Estimates, from a fitted model

ML-estimated formation enthalpy [eV per atom]
NiH6SO7 -1.24
La2Mn -0.03
CoP2F9 -2.55
Cs8S44 -0.42
Br3Eu -2.03
FeP2(H4S3)6 -0.31
Tl2S3 -0.24
EuCoO3 -2.42
SSb -0.27
HHgO (P4/nmm) -0.59
Rb2CuBr4 (I4/mmm) -1.41
ZrBe2 -0.28
Si3Rh -0.15
PdBr4 -0.26
Cu2S3 -0.20
La7Ti4Pb3 -0.42
BaPdF4 -2.86
CeFe2Si3P2Pt -0.77
Au8Hf3 -0.53
CeAlPd2 -0.84
CoAs2.89P0.03 -0.25
Nb3Mn2Ge6 -0.35
Co2Ag3 0.22
N3In 0.51
Fe2CuSe4 -0.37
Cs3Pr6NaW2O17 -3.00
TlK9Te5 -1.10
RhLa2 -0.55
VCu7 0.07
RbGaI4 -1.01
Mn2SnCu -0.08
Mn4Tl4Pd3O20 -1.13